- monolayer MoSSe (S side down) on TaC(100): ML-r²SCAN+rVV10 ideal work of separation (unrelaxed) 0.82 J/m²
- PdTe2 contact to monolayer TiS3: ML-r²SCAN+rVV10 ideal work of separation (unrelaxed) 0.32 J/m²
- monolayer GaS on ZrC(100): ML-r²SCAN+rVV10 ideal work of separation (unrelaxed) 0.50 J/m²
- Rh(111) contact to monolayer GeSe: ML-r²SCAN+rVV10 ideal work of separation (unrelaxed) 2.42 J/m²
- TiN(100) contact to monolayer ZrS2: ML-r²SCAN+rVV10 ideal work of separation (unrelaxed) 1.13 J/m²
- Pd(110) contact to monolayer GeSe: ML-r²SCAN+rVV10 ideal work of separation (unrelaxed) 3.49 J/m²
- NiSi2(110) contact to monolayer ZrNCl: ML-r²SCAN+rVV10 ideal work of separation (unrelaxed) 0.28 J/m²
- monolayer SnS on Cu(110): ML-r²SCAN+rVV10 ideal work of separation (unrelaxed) 1.42 J/m²
- As(0001) contact to monolayer PtTe2: ML-r²SCAN+rVV10 ideal work of separation (unrelaxed) 0.30 J/m²
- TiS2 contact to monolayer WSSe (S side down): ML-r²SCAN+rVV10 ideal work of separation (unrelaxed) 0.29 J/m²
- ZrSiTe contact to monolayer ZrNCl: ML-r²SCAN+rVV10 ideal work of separation (unrelaxed) 0.22 J/m²
- monolayer BiOCl on Co(10-10): ML-r²SCAN+rVV10 ideal work of separation (unrelaxed) 0.54 J/m²
- TaN(100) contact to monolayer SnS: ML-r²SCAN+rVV10 ideal work of separation (unrelaxed) 2.64 J/m²
- Pd(111) contact to monolayer PbI2: ML-r²SCAN+rVV10 ideal work of separation (unrelaxed) 1.11 J/m²
- monolayer SnSe2 on TiN(100): ML-r²SCAN+rVV10 ideal work of separation (unrelaxed) 1.16 J/m²
- monolayer SnS on Ir(111): ML-r²SCAN+rVV10 ideal work of separation (unrelaxed) 1.86 J/m²
- Ru(10-11) contact to monolayer α-In2Se3 (octahedral In down): ML-r²SCAN+rVV10 ideal work of separation (unrelaxed) 3.69 J/m²
- NiAl(110) contact to monolayer WS2: ML-r²SCAN+rVV10 ideal work of separation (unrelaxed) 0.58 J/m²
- monolayer MoSi2N4 on TaC(100): ML-r²SCAN+rVV10 ideal work of separation (unrelaxed) 0.48 J/m²
- Ag(110) contact to monolayer MoTe2: ML-r²SCAN+rVV10 ideal work of separation (unrelaxed) 0.80 J/m²
- monolayer α-In2Se3 (tetrahedral In down) on Fe(110): ML-r²SCAN+rVV10 ideal work of separation (unrelaxed) 3.77 J/m²
- ZrN(100) contact to monolayer GeS: ML-r²SCAN+rVV10 ideal work of separation (unrelaxed) 1.36 J/m²
- Mo(110) contact to monolayer α-In2Se3 (tetrahedral In down): ML-r²SCAN+rVV10 ideal work of separation (unrelaxed) 5.17 J/m²
- MoSi2(110) contact to monolayer BiOCl: ML-r²SCAN+rVV10 ideal work of separation (unrelaxed) 0.50 J/m²
- monolayer MoTe2 on Td-WTe2: ML-r²SCAN+rVV10 ideal work of separation (unrelaxed) 0.29 J/m²
- monolayer SnO on CoSi2(111): ML-r²SCAN+rVV10 ideal work of separation (unrelaxed) 1.21 J/m²
- Nb(110) contact to monolayer Bi2Se3: ML-r²SCAN+rVV10 ideal work of separation (unrelaxed) 5.31 J/m²
- Pd(111) contact to monolayer antimonene: ML-r²SCAN+rVV10 ideal work of separation (unrelaxed) 2.09 J/m²
- Pt(110) contact to monolayer BiOI: ML-r²SCAN+rVV10 ideal work of separation (unrelaxed) 0.95 J/m²
- Hf(0001) contact to monolayer WSSe (Se side down): ML-r²SCAN+rVV10 ideal work of separation (unrelaxed) 1.66 J/m²
- VN(100) contact to monolayer Sb2Te3: ML-r²SCAN+rVV10 ideal work of separation (unrelaxed) 0.54 J/m²
- Tl(10-10) contact to monolayer Bi2Te3: ML-r²SCAN+rVV10 ideal work of separation (unrelaxed) 0.45 J/m²